{"compound": "monoclinic Rb2SrYbB6As5", "space_group": "P21/m", "method": "ML-r2SCAN+rVV10", "hole mass [m_e]": 2.82}
{"compound": "trigonal GaSiSe3", "space_group": "P-31m", "method": "ML-r2SCAN+rVV10", "hole mass [m_e]": 0.87}
{"compound": "SnBi5AsS7", "space_group": "P-1", "method": "ML-r2SCAN+rVV10", "hole mass [m_e]": 0.51}
{"compound": "Zr2CeO6", "space_group": "P-3m1", "method": "ML-r²SCAN", "hole mass [m_e]": 1.49}
{"compound": "orthorhombic Cu3(AsO4)2", "space_group": "I212121", "method": "ML-r²SCAN", "hole mass [m_e]": 7.7}
{"compound": "monoclinic SrCu2(SO4)4", "space_group": "C2/m", "method": "ML-r²SCAN", "hole mass [m_e]": 6.4}
{"compound": "K6H4O", "space_group": "R-3c", "method": "ML-r2SCAN+rVV10", "hole mass [m_e]": 12.3}
{"compound": "orthorhombic MgHfSb2O8", "space_group": "Cmmm", "method": "ML-r²SCAN", "hole mass [m_e]": 1.88}
{"compound": "RbAgSr2I6", "space_group": "P422", "method": "ML-r2SCAN+rVV10", "hole mass [m_e]": 2.66}
{"compound": "tetragonal Ba3In2F13", "space_group": "P4", "method": "ML-r²SCAN", "hole mass [m_e]": 16.5}
{"compound": "triclinic AgHgF3", "space_group": "P-1", "method": "ML-r²SCAN", "hole mass [m_e]": 5.0}
{"compound": "HoTiBO5", "space_group": "C2/c", "method": "ML-r²SCAN", "hole mass [m_e]": 2.36}